Nb$_9$VO$_{25}$ (space group I-4), N dopant on an O site ($\mathrm{N_{O}}$) / ML-r2SCAN with HSE06 band edges (remark: further charges may be stable) / charge-state transition level (0/-1) under the CBM: 1.98 eV
CaLaMnNbO6 (space group P21), La vacancy / ML-r2SCAN with HSE06 band edges (remark: further charges may be stable) / charge-state transition level (0/-1) under the CBM: 2.92 eV
strontium thiocyanate (Sr(SCN)$_2$) (space group C2/c), interstitial H atom ($\mathrm{H_{i}}$) / ML-DD-RSH-CAM (remark: further charges may be stable) / charge-state transition level (0/-1) under the CBM: 2.80 eV
scandium carbodiimide (Sc$_2$(CN$_2$)$_3$) (space group R-3c), Mn dopant on a Sc site ($\mathrm{Mn_{Sc}}$) / ML-r2SCAN with HSE06 band edges (remark: further charges may be stable) / charge-state transition level (0/-1) under the CBM: 2.77 eV